Ta2MoO6 [P42/mnm]; ML-r2SCAN; birefringence Δn: 0.38